Estimates for ideal, clean interfaces

Calculations on a NbIr3 (100)/Gd3NbO7 (010) stack with ML-r2SCAN+rVV10 (remark: this method failed a lab check: work of separation) yield a work of separation of 1.44 J/m².

Calculations on Pm-3m HoTl(110) on Pm-3m LaCd(110) with ML-r2SCAN+rVV10 yield a work of separation of 2.03 J/m².

With ML-r2SCAN+rVV10, we obtain for P63/mmc Mo2GaC(0001) on Im-3m Ta(110) a work of separation of 5.95 J/m².

Calculations on P63/mmc VP(10-10) on Fm-3m NaCl(100) with ML-r2SCAN+rVV10 (remark: this method failed a lab check: work of separation) yield a work of separation of 0.21 J/m².

With ML-r2SCAN+rVV10, we obtain for a cubic CsPbBr3 (110)/SrIn2O4 (001) stack a work of separation of 0.8 J/m².

With ML-r2SCAN+rVV10, we obtain for an Ag3PSe4 (010)/MgBr2 (0001) stack a work of separation of 0.21 J/m².

Calculations on a CoB (001)/Ti2O (01-11) stack with ML-r2SCAN+rVV10 yield a work of separation of 4.27 J/m².

With ML-r2SCAN+rVV10, we obtain for a ZrPtGe (100)/CdZnTe2 (001) [zincblende (100)] stack (remark: this method failed a lab check: work of separation) a work of separation of 2.02 J/m².

With ML-r2SCAN+rVV10, we obtain for a Cu (110)/MnPt (001) stack a work of separation of 3.38 J/m².

With ML-r2SCAN+rVV10, we obtain for Ta-terminated TaN (0001) (ε-TaN structure) with a Pd (001) overlayer (remark: this method has passed no lab check, and failed one on pairs that react) a work of separation of 5.83 J/m².

With ML-r2SCAN+rVV10, we obtain for a SiC (111)B [F-43m]/LiO (0001) stack a work of separation of 3.53 J/m².

Calculations on a LaCuOS (102)/LaLuO3 (100) stack with ML-r2SCAN+rVV10 yield a work of separation of 1.2 J/m².

Calculations on Sn(100) on ZrO2(001) (baddeleyite structure) with ML-r2SCAN+rVV10 (remark: this method failed a lab check: a work of adhesion's change between two substrates) yield a work of separation of 0.62 J/m².

Calculations on Fm-3m KCl(100) on P4/nmm BiOI(001) with ML-r2SCAN+rVV10 yield a work of separation of 0.18 J/m².

With ML-r2SCAN+rVV10, we obtain for Be(0001) on Zr-ended Zr2SnC(0001) (211 MAX structure) (remark: this method has passed no lab check, and failed one on pairs that react) a work of separation of 3.84 J/m².

With ML-r2SCAN+rVV10, we obtain for a ZrB12 (110)/W2C (010) stack a work of separation of 4.69 J/m².

With ML-r2SCAN+rVV10, we obtain for YOF (0001) (rhombohedral oxyfluoride type) with an Ag (111) overlayer (remark: this method failed a lab check: a work of adhesion's change between two substrates) a work of separation of 0.46 J/m².

With ML-r2SCAN+rVV10, we obtain for a hexagonal BN (0001)/CaAgAs (0001) stack a work of separation of 0.3 J/m².

Calculations on a tetragonal ZrO2 (100)/cubic C (110) stack with ML-r2SCAN+rVV10 yield a work of separation of 1.61 J/m².

With ML-r2SCAN+rVV10, we obtain for a MgF2 (101)/NbBO4 (110) stack a work of separation of 1.45 J/m².

Calculations on a CuAl (11-2)/Ta3B2 (110) stack with ML-r2SCAN+rVV10 yield a work of separation of 4.12 J/m².

With ML-r2SCAN+rVV10, we obtain for a Ti2AlC (0001)/LaRh2 (111) stack a work of separation of 3.22 J/m².

Calculations on Fddd Ag2SO4(001) on C2/m MnPS3(001) with ML-r2SCAN+rVV10 yield a work of separation of 0.44 J/m².

Calculations on a Co2FeAl (110)/AgScO2 (0001) stack with ML-r2SCAN+rVV10 (remark: this method failed a lab check: work of separation) yield a work of separation of 1.98 J/m².